Compound & Symmetry & Case & Functional & Remark & Result \\
\hline
ZrOs in contact with Si (100) & - & - & ML-r2SCAN with HSE06 band edges & this method failed a lab check & n-type Schottky barrier 0.2 eV \\
HfNbC & Fm-3c & (331) surface & ML-r2SCAN & - & surface formation energy 2.4 J m-2 \\
Ca$_{2}$Ti$_{3}$O$_{8}$ & C2/m & interstitial Ca diffusion, ion charge: 2, path: the easiest & ML-HSE06 on a learned potential's paths & - & E$_{m}$ 0.9 eV \\
Hf5Si3 on Si(001), with segregated Pt & - & - & ML-r2SCAN with HSE06 band edges & this method failed a lab check & n-type Schottky barrier 0.4 eV \\
Sr$_{4}$MgBe$_{3}$As$_{4}$H$_{4}$ & P3 & - & ML-r2SCAN & - & estimated band gap E$_{g}$ 1.7 eV \\
interface of InAlAs (18.75% In) with Zn$_{0.5}$Mg$_{0.5}$S$_{0.875}$Se$_{0.125}$ on a (001) InP substrate & - & - & ML-HSE06 + SOC & this method failed a lab check & E$_{c}$(Zn$_{0.5}$Mg$_{0.5}$S$_{0.875}$Se$_{0.125}$) - E$_{c}$(In$_{0.1875}$Al$_{0.8125}$As) 0.0 eV \\
interface of In$_{0.4375}$Ga$_{0.5625}$As$_{0.875}$P$_{0.125}$ with In$_{0.0625}$Ga$_{0.9375}$As$_{0.75}$P$_{0.25}$ on a (001) In$_{0.375}$Ga$_{0.625}$As substrate & - & - & ML-HSE06 + SOC & this method failed a lab check & E$_{v}$(In$_{0.4375}$Ga$_{0.5625}$As$_{0.875}$P$_{0.125}$) - E$_{v}$(In$_{0.0625}$Ga$_{0.9375}$As$_{0.75}$P$_{0.25}$) -0.1 eV \\
Co$_{8}$BC & I$\bar{4}$m2 & (0 0 1)-oriented surface & ML-r2SCAN & - & surface formation energy 2.3 J m-2 \\
MgAl$_{2}$O$_{4}$ (111) deposited on TlF (100) & - & - & ML-r2SCAN+rVV10 with HSE06 band edges & - & E$_{v}$(MgAl$_{2}$O$_{4}$) - E$_{v}$(TlF) 0.1 eV \\
K solute in Ta at 750 K & - & - & ML-r2SCAN & - & GB segregation free energy -1.7 eV \\
melt-quenched amorphous P$_{23.5}$Hf$_{5.9}$O$_{70.6}$ & - & - & ML-r2SCAN & a learned potential made the glass & dielectric constant κ (static) 6.0 \\
Y$_{3}$CuSnS$_{7}$ & P6$_{3}$ & Mn-for-Sn substitution (MnSn) & an ML model of the study of a defect (r2SCAN, against HSE06's band edges) & further charges may be stable & energy of formation of the defect with the Fermi energy at the gap centre, in the growth limit that favours it 1.0 eV \\
AgTc on amorphous HfO2 & - & - & ML-r2SCAN & a learned potential made the glass; this method failed a lab check & effective work function 4.0 eV \\
Be2GaAgTe2S2 & Pnma & - & ML-r2SCAN and r2SCAN+rVV10 & - & static ε$_{r}$ 10 \\
HoFeC2 & Amm2 & (111) surface & ML-r2SCAN & - & surface formation energy 1.6 J m-2 \\
BaNiLa$_{3}$ & I4mm & - & ML-PBEsol + SOC & - & room-temperature resistivity 136 μΩ-cm \\
melt-quenched amorphous SiAsSe (atomic ratio Si:As:Se = 21:6:73) & - & - & ML-r2SCAN+rVV10 & a learned potential made the glass & formation energy relative to the pure elements -0.2 eV per atom \\
amorphous SiO$_{2}$/HfO$_{2}$ interface modified by an oxide layer of 75 at.% Bi and 25 at.% Sm on a cation basis & - & - & ML-r2SCAN & a learned potential made the glass; this method failed a lab check; the HfO2 is largely crystalline & change in threshold voltage -0.67 V \\
AlP0.875Sb0.125/Si0.6875Ge0.1875Sn0.125 on Si0.59375Ge0.40625(001) & - & - & ML-HSE06 + SOC & this method failed a lab check & E$_{c}$(Si$_{0.6875}$Ge$_{0.1875}$Sn$_{0.125}$) - E$_{c}$(AlP$_{0.875}$Sb$_{0.125}$) 0.1 eV \\
MgTl2ZnN6O12 & C2/c & interstitial H & ML-HSE06 & further charges may be stable & (+1/0) donor level above the valence band 2.0 eV \\
Ba2TiSe2Te2 & I4/mmm & - & ML-r2SCAN+rVV10 & - & G 24 GPa \\
Ca$_{6}$Cu$_{2}$Sb & P2$_{1}$/c & - & ML-r2SCAN & - & plasma frequency 2.0 eV \\
Ba$_{2}$ScMnSe$_{5}$ & Cmc2$_{1}$ & - & ML-r2SCAN+rVV10 & without LO-TO splitting & highest phonon wavenumber at q = 0 (without LO–TO splitting) 294 cm^-1 \\
interface of SrZr$_{0.5}$Ti$_{0.5}$O$_{3}$ with SrHfO$_{3}$ on a (001) Ba$_{0.5}$Pb$_{0.5}$Zr$_{0.5}$Sn$_{0.5}$O$_{3}$ substrate & - & - & an ML model of a dielectric-dependent hybrid + SOC & this method failed a lab check & E$_{c}$(SrHfO$_{3}$) - E$_{c}$(SrZr$_{0.5}$Ti$_{0.5}$O$_{3}$) 1.5 eV \\
Rb$_{2}$S$_{3}$ (010)/YH$_{2}$ (111) interface & - & - & ML-r2SCAN+rVV10 & this method failed a lab check & interfacial work of separation 1.0 J m-2 \\
Li$_{2}$ZrF$_{6}$ (10$\bar{1}$0)/PbS (100) interface & - & - & ML-r2SCAN+rVV10 & this method failed a lab check & interfacial work of separation 0.3 J m-2 \\
Ag$_{3}$PS$_{4}$ (100) deposited on Si (110), fit 2 & - & - & ML-r2SCAN+rVV10 with HSE06 band edges & - & E$_{v}$(Ag$_{3}$PS$_{4}$) - E$_{v}$(Si) -0.9 eV \\
a-WFeTa (atomic ratio W:Fe:Ta = 52:41:7) & - & - & ML-r2SCAN & a learned potential made the glass & mass per unit volume 15.1 g/cm3 \\
CaZn$_{5}$InCu$_{3}$Ni & P$\bar{3}$m1 & - & ML-r2SCAN & - & plasma frequency 5.8 eV \\
Ca in contact with AlGaSb$_{2}$ (110) & - & - & ML-r2SCAN & - & interfacial energy -2.5 J m-2 \\
M'-ytterbium tantalate & - & - & ML-r2SCAN & - & isotopically pure average lattice thermal conductivity at 300 K (r2SCAN, BTE) 6 W m⁻¹ K⁻¹ \\
Lu(TeO3)F & P21/m & O on F's site, in the growth that favours it most & ML-r2SCAN with HSE06 band edges & further charges may be stable & midgap formation energy 0.8 eV \\